Estimated by a model fitted to DFT

Calculations on a defect pair of a substitutional Mg impurity at the Si site and a substitutional Zn impurity at the Si site in α-quartz silica with ML-estimated HSE06 yield a complex binding energy (energy cost of separating the pair) for (Mg(Si)-Zn(Si))^-2 formed from Mg(Si)^-1 + Zn(Si)^-1 of 0.9 eV.
Calculations on diffusion of the N(Si)-Vac(Si) complex in 3C-silicon carbide (-1 charge state) with surrogate r²SCAN yield a migration barrier of 5.79 eV.